Surrogate-model predictions

Q: What does ML-r2SCAN+rVV10 give for Nb(110) on top of Al2SiO5(101) (remark: this method failed a lab check: a work of adhesion's change between two substrates)?
A: The work of separation is 1.6 J/m².

Q: What does ML-r2SCAN+rVV10 give for Hf(0001) on YPO4(100) (zircon structure) (remark: this method failed a lab check: a work of adhesion's change between two substrates)?
A: The work of separation is 1.5 J/m².

Task: estimate the ML-r2SCAN+rVV10 result for Ir(001) on top of layered boron nitride-type BN(0001) (remark: this method failed its lab check).
Answer: work of separation 0.6 J/m²

Task: estimate the ML-r2SCAN+rVV10 result for P21/m TaSe3(001) on F-43m TiCoSb(110) (remark: this method failed a lab check: work of separation).
Answer: work of separation 1.4 J/m²

Q: What does ML-r2SCAN+rVV10 give for cubic Na2S(111) covered by monoclinic Gd3BiO3(100)?
A: The work of separation is 0.5 J/m².

Task: estimate the ML-r2SCAN+rVV10 result for trigonal SrMg2N2(10-11) covered by trigonal Te(10-10).
Answer: work of separation 0.6 J/m²

Task: estimate the ML-r2SCAN+rVV10 result for Im-3m Fe(100) on Cmcm YGe(111).
Answer: work of separation 3.3 J/m²

Q: What does ML-r2SCAN+rVV10 give for cubic Na2Se(110) covered by WC-type MoP(10-10) (remark: this method failed a lab check: work of separation)?
A: The work of separation is 0.7 J/m².